Machine-learning estimates, not calculations

sodium(110)/rubidium telluride (111) by estimated r2SCAN+rVV10 (remark: this method failed a lab check: work of separation) → work of interfacial separation 0.2 J/m2
Mg(0001) on LiF(001) (rock salt structure) by estimated r2SCAN+rVV10 (remark: this method failed a lab check: a work of adhesion's change between two substrates) → work of separation (WoS) 0.2 J/m2
TiIr3(111)/rhombohedral lanthanum aluminate (10-11) by estimated r2SCAN+rVV10 (remark: this method failed a lab check: work of separation) → work of interfacial separation 1.6 J/m2
gold(111)/NbRu(110) by estimated r2SCAN+rVV10 → work of interfacial separation 3.4 J/m2
Ba2ZrS4(001)/lead telluride (100) by estimated r2SCAN+rVV10 → work of interfacial separation 0.5 J/m2
sodium(111)/calcium chloride (010) by estimated r2SCAN+rVV10 (remark: this method failed a lab check: work of separation) → work of interfacial separation 0.3 J/m2
Pm-3m Sc3InN(110) on R-3 ScCl3(0001) by estimated r2SCAN+rVV10 (remark: this method failed a lab check: work of separation) → work of interfacial separation 0.8 J/m2
gallium arsenide (110)/InGaP2(112) [zincblende (110)] by estimated r2SCAN+rVV10 → work of interfacial separation 1.8 J/m2
HoTl(110)/YIr2(110) by estimated r2SCAN+rVV10 → work of interfacial separation 3.6 J/m2
Na2PtO2(001)/strontium disulfide (001) by estimated r2SCAN+rVV10 → work of interfacial separation 0.4 J/m2
lead(100)/barium stannate (110) by estimated r2SCAN+rVV10 (remark: this method failed a lab check: work of separation) → work of interfacial separation 0.9 J/m2
niobium arsenide (103)/SrZnF4(112) by estimated r2SCAN+rVV10 (remark: this method failed a lab check: work of separation) → work of interfacial separation 0.8 J/m2